the YAlO3(010)/Ag(001) interface was studied in ML-r2SCAN+rVV10 (remark: this method failed a lab check), where its work of separation equals 1.43 J/m².
the Ta3N5(110)/Re(0001) interface was studied in ML-r2SCAN+rVV10 (remark: this method failed a lab check), where its work of separation equals 2.32 J/m².
Within ML-r2SCAN+rVV10, the YB-terminated YB2(11−21)/Pd(001) interface (remark: this method failed a lab check) is found to have a work of separation of 4.25 J/m².
the BaO(110)/Ba(110) interface was studied in ML-r2SCAN+rVV10 (remark: this method failed a lab check), where its work of separation equals 1.04 J/m².
Within ML-r2SCAN+rVV10, the Ti2N(110)/Ir(111) interface (remark: this method failed a lab check) is found to have a work of separation of 4.62 J/m².
the Hf-terminated SrHfO3(101)/Ca(001) interface was studied in ML-r2SCAN+rVV10 (remark: this method failed a lab check), where its work of separation equals 1.34 J/m².
Within ML-r2SCAN+rVV10, Rh(001) on TaSi2(0001) (C40 structure) (remark: this method failed a lab check) is found to have a work of separation of 5.76 J/m².
Within ML-r2SCAN+rVV10, the Ta3N5(110)/Mg(0001) interface (remark: this method failed a lab check) is found to have a work of separation of 1.26 J/m².
Within ML-r2SCAN+rVV10, the LaAlO3(11−20)/Sr(111) interface (remark: this method failed a lab check) is found to have a work of separation of 1.03 J/m².
the OsB2(110)/CuPd(110) interface was studied in ML-r2SCAN+rVV10 (remark: this method failed a lab check), where its work of separation equals 3.73 J/m².
Within ML-r2SCAN+rVV10, Ga(010) on LiTaO3(10−10) (lithium niobate structure) (remark: this method failed a lab check) is found to have a work of separation of 0.78 J/m².
Within ML-r2SCAN+rVV10, the TiC(001)/V(110) interface (remark: this method failed a lab check) is found to have a work of separation of 4.19 J/m².
Within ML-r2SCAN+rVV10, the Nb-terminated Nb2AlC(0001)/La(001) interface (remark: this method failed a lab check) is found to have a work of separation of 2.81 J/m².
Within ML-r2SCAN+rVV10, the ZnAl2O4(001)/Ga(010) interface (remark: this method failed a lab check) is found to have a work of separation of 0.63 J/m².
Within ML-r2SCAN+rVV10, the Sr-terminated SrHfO3(010)/Ga(010) interface (remark: this method failed a lab check) is found to have a work of separation of 0.97 J/m².
the LaInO3(001)/Nb(110) interface was studied in ML-r2SCAN+rVV10 (remark: this method failed a lab check), where its work of separation equals 3.12 J/m².
Within ML-r2SCAN+rVV10, Pt3Sn(111) on Nb-ended NbB2(0001) (aluminium diboride structure) (remark: this method failed a lab check) is found to have a work of separation of 4.88 J/m².
Within ML-r2SCAN+rVV10, the BaO-terminated BaSnO3(001)/Mg(0001) interface (remark: this method failed a lab check) is found to have a work of separation of 0.71 J/m².
Au(111) on Li2SiO3(100) (lithium metasilicate structure) was studied in ML-r2SCAN+rVV10 (remark: this method failed a lab check), where its work of separation equals 0.47 J/m².
Within ML-r2SCAN+rVV10, the MgTiO3(0001)/CuZn(110) interface (remark: this method failed a lab check) is found to have a work of separation of 0.80 J/m².
the HfN(110)/Ti(0001) interface was studied in ML-r2SCAN+rVV10 (remark: this method failed a lab check), where its work of separation equals 4.57 J/m².
Within ML-r2SCAN+rVV10, the WSi2(001)/Fe(110) interface (remark: this method failed a lab check) is found to have a work of separation of 4.29 J/m².
the NaTaO3(010)/Ir(111) interface was studied in ML-r2SCAN+rVV10 (remark: this method failed a lab check), where its work of separation equals 0.68 J/m².
the Mo2C(111)/Rh(001) interface was studied in ML-r2SCAN+rVV10 (remark: this method failed a lab check), where its work of separation equals 4.59 J/m².